Calculated results with some random noise added

m-HfO2, Mg substituting for Hf next to Si in place of one Hf atom
functional: approximate HSE06
remark: the host may rearrange around Mg_Hf–Si_Hf(+1); a lower state of Mg_Hf–Si_Hf(+1) may be missing; the host may rearrange around Mg_Hf–Si_Hf(0)
energy of the +1/0 transition above the valence band top: 0.52 eV